These calculated values have been blurred a little, so none is exact

monoclinic HfO2, magnesium in place of one hafnium atom paired with a H_i interstitial by approximate HSE06 -> binding energy with pair and constituents neutral 4.88 eV
zinc-blende GaAs in F-43m, Si on the Ga site paired with the Ga vacancy by approximate HSE06 (remark: v_Ga can rearrange into a lower defect) -> binding energy with pair and constituents neutral 1.44 eV
InGaZnO4 in P2/m, vacancy of O next to interstitial H, an ordered alloy by approximate HSE06 -> binding energy with pair and constituents neutral 0.82 eV
monoclinic Ga2O3, Ca_Ga substitutional defect next to the Hf-on-Ga substitution by approximate HSE06 -> binding energy (attraction positive) for Ca_Ga(0) + Hf_Ga(+1) → Ca_Ga–Hf_Ga(+1) 0.61 eV
4H-SiC, B at a C site next to F substituting for C by approximate HSE06 -> binding energy with pair and constituents neutral 2.75 eV